Surrogate-model predictions

compound  space group  system  theory  migration barrier [eV]
SrTiO3  I4/mcm  F migration by the interstitial mechanism, tetragonal, charge -1  ML-predicted r2SCAN  1.2